Output of a DFT surrogate (not calculations).

monoclinic yttrium oxyorthogermanate (10$\bar{1}$) on cubic indium arsenide (100) by ML-r2SCAN+rVV10 with HSE06 band edges => valence offset (film less substrate) -3.70 eV
TiN(001) on In2O3(110) (bixbyite structure) by ML-r2SCAN+rVV10 with HSE06 band edges => electron barrier -0.55 eV
trigonal In$_8$As$_2$Se$_9$ (space group P3) by ML-r2SCAN+rVV10 (remark: without LO-TO splitting) => top optical phonon 252 cm-1
tetragonal ZnRhNi$_3$ (space group P4$_1$2$_1$2) by ML-r2SCAN+D4 => predicted band gap 0.00 eV
tetragonal GaCsPo$_2$ (space group I4/mcm) by ML-r²SCAN => shear modulus 9.0 GPa
glassy 31.6Al$_2$O$_3$–43.4SiO$_2$–25SrO (mol%) by ML-r²SCAN (remark: a learned potential made the glass) => predicted gap with tail states 4.29 eV
hexagonal SnGaAl$_3$C$_4$ (space group P6$_3$mc) by ML-r²SCAN => electronic permittivity by r2SCAN 7.87
orthorhombic AlInZn$_3$N$_4$ (space group Pna2$_1$), neutral N vacancy defect (Vac$_{\mathrm{N}}$), under nitrogen-rich conditions by ML-r²SCAN => defect formation energy 1.46 eV
a-SmTaO$_4$/Ga$_2$AsP by ML-r2SCAN with hybrid band edges (remark: a learned potential made the glass; this method failed a lab check; 4f levels left out) => electron barrier 1.30 eV
glassy 48.6TiO$_2$–35.8ZrO$_2$–8.7Al$_2$O$_3$–6.9Sc$_2$O$_3$ (mol%) by ML-r2SCAN with HSE06's shift (remark: a learned potential made the glass; this method failed a lab check) => predicted Tauc gap 4.31 eV
interface of In$_{0.75}$Ga$_{0.25}$As$_{0.5}$P$_{0.5}$ with MgS$_{1-x}$Se$_x$ (x = 0.5), pseudomorphic on Ge(110) by ML-HSE06 + spin-orbit coupling (remark: this method failed a lab check) => electron barrier from the first layer into the second 0.75 eV
orthorhombic Mg$_3$K$_3$SbAs$_2$ (space group Cmme) by ML-HSE06 => predicted band gap 1.86 eV
(11$\bar{2}$) triclinic Cs$_4$SeS$_2$F$_3$ surface (space group P1) by ML-r2SCAN+rVV10 => surface energy 0.27 J/m2
monoclinic TiNb$_3$Sb$_6$Pt$_5$Rh (space group C2) by ML-HSE06 with spin-orbit coupling => predicted band gap 0.95 eV
Ca2InTaO6 (space group C2/m), In migration by the vacancy mechanism, charge: 3, path: the easiest by ML-HSE06 on a learned potential's paths => migration barrier 2.49 eV
Al, dilute Nb solute by ML-r²SCAN => heat of solution from its element -1.10 eV
rhombohedral AgAsF$_6$ (space group R$\bar{3}$) by ML-r²SCAN (remark: without LO-TO splitting) => top optical phonon 678 cm-1
orthorhombic Sn$_4$Ag$_2$ZnLa$_2$Ca (space group Amm2) by ML-r²SCAN => energy of formation -0.60 eV/atom
Mg12ZrAg15GeMo (space group R3m), (11-20) surface by ML-LDA => work function 4.28 eV
Al18Cr2GaFe6 (space group Im-3) by ML-r²SCAN => shear modulus 74 GPa
trigonal BiPo$_3$Te$_2$ (space group P$\bar{3}$m1) by ML-r²SCAN => plasma frequency 4.10 eV
cubic AuSc$_3$C (space group Pm$\bar{3}$m) by ML-r²SCAN => shear modulus 72 GPa
triclinic MgZnSiSnW$_2$N$_8$ (space group P$\bar{1}$) by ML-HSEsol => energy of formation -0.48 eV/atom
monoclinic MoZr$_2$HfSr$_6$S$_2$O$_{18}$ (space group P2$_1$/c) by ML-r²SCAN => shear modulus 76 GPa